Machine-learning estimates, not calculations

* HfZrO4 (hafnium zirconium oxide) [Pc], complex formed by substitutional titanium on the hafnium site and substitutional selenium on the oxygen site (Ti_Hf–Se_O), ordered alloy structure: ML-predicted hybrid DFT (HSE06) binding energy (positive if they attract) (Se_O(0) + Ti_Hf(-1) → Se_O–Ti_Hf(-1)) 0.6 eV
* Ge, complex formed by tantalum at a substitutional site and indium at a substitutional site (Ta_Ge–In_Ge): ML-estimated hybrid DFT (HSE06) binding energy (positive if they attract) (between neutral defects) 1.21 eV
* GaN (gallium nitride), complex formed by interstitial nitrogen and a vacancy on the gallium sublattice (N_i–V_Ga): ML-estimated hybrid DFT (HSE06) binding energy (positive if they attract) (v_Ga(0) + N_i(+1) → v_Ga–N_i(+1)) 3.89 eV
* AlN (aluminum nitride), complex formed by an iron interstitial defect and substitutional beryllium on the aluminum site (Fe_i–Be_Al): estimated hybrid DFT (HSE06) binding energy (positive if they attract) (Be_Al(0) + Fe_i(+3) → Be_Al–Fe_i(+3)) 1.59 eV
* theta-Al2O3, complex formed by substitutional sodium on the aluminum site and substitutional carbon on the aluminum site (Na_Al–C_Al): ML-estimated hybrid DFT (HSE06) binding energy (positive if they attract) (C_Al(+1) + Na_Al(+1) → C_Al–Na_Al(+2)) 1.08 eV
* beta-Si3N4 [P63/m], As on Si's site next to Ge on Si's site: estimated hybrid DFT (HSE06) binding energy (positive if they attract) (As_Si(-1) + Ge_Si(-2) → As_Si–Ge_Si(-3)) -0.51 eV
* alpha-quartz SiO2 [P3221], Cu on Si's site next to Hf on Si's site: estimated hybrid DFT (HSE06) binding energy (positive if they attract) (Cu_Si(-1) + Hf_Si(0) → Cu_Si–Hf_Si(-1)) 0.93 eV
* diamond cubic Si [Fd-3m], B on Si's site next to interstitial Cl: ML-hybrid DFT (HSE06) binding energy (positive if they attract) (B_Si(-1) + Cl_i(+1) → B_Si–Cl_i(0)) 0.77 eV
* ZnO (zinc oxide), complex formed by substitutional gallium on the zinc site and substitutional carbon on the oxygen site (Ga_Zn–C_O): surrogate hybrid DFT (HSE06) binding energy (positive if they attract) (C_O(+2) + Ga_Zn(+1) → C_O–Ga_Zn(+3)) -0.95 eV
* 4H-SiC, complex formed by substitutional scandium on the carbon site and substitutional sulfur on the carbon site (Sc_C–S_C): ML-estimated hybrid DFT (HSE06) binding energy (positive if they attract) (between neutral defects) 1.83 eV
* AlAs (aluminum arsenide), complex formed by substitutional zirconium on the aluminum site and substitutional carbon on the arsenic site (Zr_Al–C_As): estimated hybrid DFT (HSE06) binding energy (positive if they attract) (between neutral defects) 2.41 eV
* GaAs (gallium arsenide), complex formed by a vacancy on the gallium sublattice and substitutional iodine on the arsenic site (V_Ga–I_As): ML-estimated hybrid DFT (HSE06) binding energy (positive if they attract) (I_As(+2) + v_Ga(-1) → I_As–v_Ga(+1)) 1.66 eV
* m-HfO2, complex formed by substitutional carbon on the hafnium site and substitutional barium on the hafnium site (C_Hf–Ba_Hf): estimated hybrid DFT (HSE06) binding energy (positive if they attract) (Fermi level at the host's own trapped hole's level) 1.05 eV
* MgO [Fm-3m], La on Mg's site next to La on Mg's site: ML-estimated hybrid DFT (HSE06) binding energy (positive if they attract) (La_Mg(+1) + La_Mg(+1) + e⁻ → La_Mg–La_Mg(+1)) -0.07 eV
* CuAu-I ordered InGaAs2 [P-4m2], complex formed by substitutional yttrium on the indium site and substitutional iron on the indium site (Y_In–Fe_In), ordered alloy structure: surrogate hybrid DFT (HSE06) binding energy (positive if they attract) (Fe_In(-1) + Y_In(0) → Fe_In–Y_In(-1)) 0.04 eV
* zinc-blende InP [F-43m], Re on In's site next to a vacancy of P: estimated hybrid DFT (HSE06) binding energy (positive if they attract) (between neutral defects) 1.15 eV